# Approximate values from a learned model for materials that may not exist (not calculations)

formula; functional; Wad (unrelaxed) [J/m2]
Hf (0001)–single-layer GaSe interface; ML-r²SCAN+rVV10; 4.3
monolayer PtSe2 on ZrSiTe; ML-r²SCAN+rVV10; 0.3
monolayer HfS2 on RhTe2; ML-r²SCAN+rVV10; 0.3
Pd (111)–single-layer PtTe₂ interface; ML-r²SCAN+rVV10; 1.9
NiSi₂ (110)–single-layer Bi₂Se₃ interface; ML-r²SCAN+rVV10; 0.4
monolayer MoSe2 on Td-MoTe2; ML-r²SCAN+rVV10; 0.3
Ti₃C₂Cl₂–single-layer MoSSe (S side down) interface; ML-r²SCAN+rVV10; 0.3
Re (101̄0)–single-layer ZrSe₂ interface; ML-r²SCAN+rVV10; 1.9
Au (100)–single-layer WSe₂ interface; ML-r²SCAN+rVV10; 0.7
TiC (100)–single-layer PtS₂ interface; ML-r²SCAN+rVV10; 0.7
monolayer MoSSe (S side down) on Sn(101); ML-r²SCAN+rVV10; 0.4
NiSi₂ (111)–single-layer α-In₂Se₃ (tetrahedral In down) interface; ML-r²SCAN+rVV10; 0.3
Tl (101̄0)–single-layer h-BN interface; ML-r²SCAN+rVV10; 0.3
Bi (0001)–single-layer PtS₂ interface; ML-r²SCAN+rVV10; 0.3
Pd (100)–single-layer PbI₂ interface; ML-r²SCAN+rVV10; 1.6
W (111)–single-layer MoS₂ interface; ML-r²SCAN+rVV10; 2.2
monolayer ZrNCl on RhTe2; ML-r²SCAN+rVV10; 0.2
Zn (101̄0)–single-layer Sb₂Te₃ interface; ML-r²SCAN+rVV10; 0.4
Cu (111)–single-layer WSe₂ interface; ML-r²SCAN+rVV10; 0.8
monolayer α-In2Se3 (tetrahedral In down) on Mg(0001); ML-r²SCAN+rVV10; 1.0
monolayer SnSe on HfSiS; ML-r²SCAN+rVV10; 0.4
1T-TaSe₂–single-layer PbI₂ interface; ML-r²SCAN+rVV10; 0.2
monolayer h-BN on Pt(100); ML-r²SCAN+rVV10; 0.5
monolayer ZrS3 on Ag(100); ML-r²SCAN+rVV10; 0.8